ML-r2SCAN+rVV10 predicts that the magnesium tantalum oxide Mg2Ta2O7 [Fd-3m] has a formation energy per atom of -3.08 eV atom⁻¹.
ML-r2SCAN+rVV10 predicts that the Fe(100) (Im-3m)/TiB2(10-12) (P6/mmm) interface (remark: this method failed a lab check) has an interfacial work of separation of 5.03 J/m^2.
ML-r2SCAN with HSE06 band edges predicts that a Sn_Mg center in magnesium tin oxide Mg2Sn3O8 [P4332] (remark: further charges may be stable) has an ε(+/0) − Ev of 3.78 eV.
ML-RPBE gives the (001) surface plane of potassium sodium selenide KNa4Se3 [P4/mmm] a DFT-RPBE OH adsorption energy of 0.99 eV.
ML-r2SCAN+rVV10 with HSE06 band edges predicts that Sb2Se3(100) (Pnma) contacted by Cu2SnTe3(101) (Imm2) (remark: this method failed a lab check) has a Schottky barrier to the conduction band of 0.30 eV.
ML-r2SCAN+rVV10 with HSE06 band edges gives Cmc21 Cs2S3(010) on R-3 CaSnO3(01-12) a valence band offset of Cs2S3 with respect to CaSnO3 of 2.02 eV.
ML-DFT-r2SCAN predicts that the (011) surface of Bi2O2(SeO4) [Ccce] (from the bulk band edges) has a valence band maximum below the vacuum level of 6.81 eV.
ML-r2SCAN+U predicts that the calcium platinum titanium oxide Ca2PtTiO6 [P-1] (at 300 kelvin) has an isotope-pure lattice thermal conductivity (LTC) of 5.6 W/(m·K).
ML-r2SCAN with HSE06 band edges gives a V_Sn center in lanthanum yttrium tin oxide La8Y4SnO20 [R-3] (defect formation energy minimized over growth conditions) (remark: further charges may be stable) a formation energy for EF in the middle of the band gap of 2.61 eV.
ML-DFT-HSE06 predicts that amorphous silicon aluminum oxide (Al/(Si+Al) = 0.43) (remark: a learned potential made the glass) has a predicted bandgap with tail states of 5.79 eV.
ML-r2SCAN+rVV10 with HSE06 band edges gives Ba(110) on LiYF4(112) (scheelite structure) a Schottky barrier to the conduction band of 1.99 eV.
ML-DFT-r2SCAN gives Ta4Pt5Ge5 [I-4] a modulus of rigidity of 61 GPa.
an ML model of the study of a defect (r2SCAN, against HSE06's band edges) gives a Ne_i center in YB3O6 (yttrium metaborate) [Pca21] (remark: further charges may be stable) an E_form (mid-gap Fermi level, growth conditions favoring the defect) of 3.47 eV.
ML-r2SCAN with HSE06 band edges predicts that a Br_Te center in RuTe2 (ruthenium ditelluride) [Pa-3] (remark: further charges may be stable) has an ε(+/0) − Ev of 0.74 eV.
ML-DFT-r2SCAN gives the scandium tin oxide Sc2Sn2O7 [P21/c] (remark: without LO-TO splitting) a top zone-centre optical mode of 853 cm⁻¹.
ML-r2SCAN+U predicts that the (111) surface plane of zirconium manganese oxide ZrMn2O5 [Pbam] (from the bulk band edges) has a valence band maximum below the vacuum level of 6.19 eV.